Values estimated by a neural network for possibly hypothetical materials (not calculations):

ML-DD-RSH-CAM with spin-orbit coupling predicts that AgAu2TaW2N6 [Cmcm] has a predicted band gap of 0.52 eV.

an ML model of the study of adsorption in HSE06 (starting from r2SCAN's structures) gives the LiCa$_{2}$CuSeS$_{2}$ (10$\bar{1}$1) surface [R$\bar{3}$m] an adsorption energy of CO by HSE06 of -0.51 eV.

ML-HSE06+D3 predicts that YIrS3 [Pnma] has an electronic permittivity of 10.2.

ML-r2SCAN with HSE06 band edges predicts that NbNi3 on GaN(0001) (remark: this method failed a lab check) has an electron barrier of 1.04 eV.